Estimates for ideal, clean interfaces

cubic TmIn3(110)/orthorhombic Ca3GeO(121)
functional: ML-estimated r2SCAN+rVV10
remark: this method failed a lab check: work of separation
work of separation: 1.45 J/m²

tetragonal Zr3Te(110)/cubic Ir(100)
functional: ML-estimated r2SCAN+rVV10
work of separation: 6.21 J/m²

fluorite-structured CoSi2(111) with a Ti(0001) overlayer
functional: ML-estimated r2SCAN+rVV10
remark: this method has passed no lab check, and failed one on pairs that react
work of separation: 4.59 J/m²

tetragonal CuAl2(110)/cubic InP(111)A
functional: ML-estimated r2SCAN+rVV10
remark: this method failed a lab check: work of separation
work of separation: 1.69 J/m²

cubic RuAl(110)/hexagonal Li3P(10-10)
functional: ML-estimated r2SCAN+rVV10
remark: this method failed a lab check: work of separation
work of separation: 1.59 J/m²

cubic TmMg(110)/hexagonal TaB2(10-11)
functional: ML-estimated r2SCAN+rVV10
work of separation: 2.98 J/m²

orthorhombic Ba2ZnAs2(110)/trigonal Nd2O3(0001)
functional: ML-estimated r2SCAN+rVV10
work of separation: 0.52 J/m²

R-3m PtCoO2(01-12) on Fm-3m NiSi2(111)
functional: ML-estimated r2SCAN+rVV10
work of separation: 2.22 J/m²